Fm-3m NaF(100) on P63mc InN(10-10) by ML-r²SCAN+rVV10 with HSE06 band edges -> VBO (film relative to the substrate) -4.3 eV
Al3B4 [R-3m] by ML-DFT (r2SCAN) -> G 102 GPa
Y4Pt3Sn (001) [Pmm2] by ML-DFT (r2SCAN) -> γ_surf 1.0 J/m^2
Ca5Zn [P4/mmm] by ML-DFT (r2SCAN) -> E_form -0.1 eV atom⁻¹
Ta4In2Bi2MoSe15 [P-1] by ML-r²SCAN+rVV10 (remark: without LO-TO splitting) -> highest optical phonon frequency at Γ 279 1/cm
BaSe3 [P-42_1m] by ML-hybrid DFT (HSE06) -> predicted energy gap 1.9 eV
Cu2CdSnTe4(101)/Ge(110) heterointerface by ML-r²SCAN+rVV10 with HSE06 band edges -> VBO (film relative to the substrate) -0.4 eV
La2Sc2O5 [R-3m] by ML-DFT (r2SCAN) -> bulk modulus B 141 GPa
MoH8N15ClO2F7 [P1] by ML-r²SCAN+rVV10 -> electron effective mass 24 m_0
Ga7Te10 [R32], Pb on the Te site by an ML model of the study of a defect (r²SCAN+rVV10, against HSE06's band edges) (remark: further charges may be stable) -> formation energy of the defect with the Fermi level at mid-gap, under growth conditions that favour it 1.4 eV
a-Y0.64Zn0.19Hf0.17O1.49 by ML-DFT (r2SCAN) (remark: a learned potential made the glass) -> static k value 19
Sr5P4 [Cmce] by ML-r²SCAN and r²SCAN+rVV10 -> ε_s 17
SrPd5Mg3 [Cmcm] by ML-r²SCAN+rVV10 -> bulk modulus B 86 GPa
AgCuIn2S4 (100) [I-4], from the bulk band edges by ML-hybrid DFT (HSE06) -> ionization potential 6.1 eV
Li9La2As5 [P6_3mc], La_Li–Li_La double antisite, charge: 0 by ML-DFT (r2SCAN) -> energy cost of swapping two nearby atoms 2.0 eV
La2SbSe [P4/mmm], interstitial La (La_i) diffusion, path: the easiest by ML-r²SCAN+rVV10 on a learned potential's paths -> migration energy 0.5 eV
CsTi2As2O (110) [P4/mmm] by an ML model of the study of adsorption in HSE06+D4 (starting from r²SCAN's structures) -> E_ads of CO (HSE06+D4) -1.3 eV
amorphous Hf31Al27Si23Y19 oxynitride with 75% N by ML-r²SCAN+rVV10 (remark: a learned potential made the glass) -> Young's modulus (Y) 164 GPa
NbSi2(0001)/ZnTe(110) junction by ML-r²SCAN+rVV10 (remark: this method failed a lab check) -> W_sep 1.1 J/m^2
a-Ge35Se58Sn7 by ML-r²SCAN+rVV10 (remark: a learned potential made the glass) -> Young's modulus (Y) 23 GPa
a-Se66Sn34 by ML-r²SCAN+rVV10 (remark: a learned potential made the glass) -> formation energy -0.3 eV atom⁻¹
MgScAlTe4 [I-4] by ML-r²SCAN and r²SCAN+rVV10 -> ε_s 9
P63mc InN(10-10) on P63/mmc AlTi4N3(0001) by ML-r²SCAN+rVV10 (remark: this method failed a lab check) -> W_sep 4.1 J/m^2
amorphous PYO4 on InAlAs2 by ML-r²SCAN with hybrid band edges (remark: a learned potential made the glass; this method failed a lab check) -> electron tunneling barrier 2.9 eV
CaZnF4 (111) [C2/c] by ML-DFT (r2SCAN) -> ionization potential 8.1 eV
Rb2Mn3Se4 [Ibam] by ML-r²SCAN+rVV10 -> electron effective mass 4 m_0
Ag2Ta4O11 (11-20) [R-3c] by ML-r²SCAN+rVV10 -> ionization potential 6.5 eV
NaNiF6 [C2/m] by ML-r²SCAN+U -> electron effective mass 9 m_0
KH [Fm-3m], Sr on K's site by ML-hybrid DFT (HSE06) (remark: further charges may be stable) -> (0/+) defect level above the top of the valence band 4.4 eV
CuAlO2 [R-3m], Co interstitial, in the growth that favours it most by ML-r²SCAN with HSE06 band edges (remark: further charges may be stable) -> defect formation energy with E_F halfway between the VBM and CBM 4.7 eV
BaCaAu2 [Amm2] by ML-DFT (r2SCAN) -> plasma energy ħω_p 3.9 eV
a-Ge0.4In0.38Hf0.22O1.81 by ML-DFT (r2SCAN) (remark: a learned potential made the glass) -> static k value 13